formula; symmetry; case; functional; result
BaHgS2; Pmc21; (103) surface; ML-r2SCAN+rVV10; valence band maximum below the vacuum level 4.83 eV
rhombohedral Sr6In4Si3O18; R-3; -; ML-r2SCAN; hole effective mass 7.7 m₀